Surrogate-model predictions

Task: estimate the surrogate r²SCAN+rVV10 result for Pm-3m NdCd(111) on Fm-3m NaCl(100) (remark: this method failed a lab check: work of separation).
Answer: W_sep 0.43 J/m²

Q: What does surrogate r²SCAN+rVV10 give for cubic SrTl(110)/tetragonal MoSi₂(110)?
A: The W_sep is 1.9 J/m².

Task: estimate the surrogate r²SCAN+rVV10 result for cubic AcH₂(110)/hexagonal Ta₂GaC(0001).
Answer: W_sep 1.67 J/m²

Q: What does surrogate r²SCAN+rVV10 give for cubic CuI(110)/orthorhombic FeSe₂(010)?
A: The W_sep is 0.38 J/m².

Q: What does surrogate r²SCAN+rVV10 give for orthorhombic Ca₂SiO₄(100)/trirutile Bi₂MgO₆(110)?
A: The W_sep is 1.1 J/m².

Q: What does surrogate r²SCAN+rVV10 give for cubic LaSn₃(110)/trigonal BeF₂(101̄1) (remark: this method failed a lab check: work of separation)?
A: The W_sep is 1.02 J/m².

Task: estimate the surrogate r²SCAN+rVV10 result for tetragonal NbPd₃(101)/monoclinic HfTe₃(001).
Answer: W_sep 2.53 J/m²

Q: What does surrogate r²SCAN+rVV10 give for hexagonal VP(101̄0)/orthorhombic NiSi(111)?
A: The W_sep is 2.73 J/m².

Q: What does surrogate r²SCAN+rVV10 give for orthorhombic PtSi(101)/tetragonal TaP(103)?
A: The W_sep is 2.06 J/m².

Task: estimate the surrogate r²SCAN+rVV10 result for tetragonal MnPd(001)/tetragonal CuGaSe₂(110) (remark: this method failed a lab check: work of separation).
Answer: W_sep 1.78 J/m²

Task: estimate the surrogate r²SCAN+rVV10 result for Pm-3m LuPd(110) on P-3m1 Co2AlSi2(0001).
Answer: W_sep 3.25 J/m²

Task: estimate the surrogate r²SCAN+rVV10 result for cubic YP(100)/cubic KBr(100) (remark: this method failed a lab check: work of separation).
Answer: W_sep 0.27 J/m²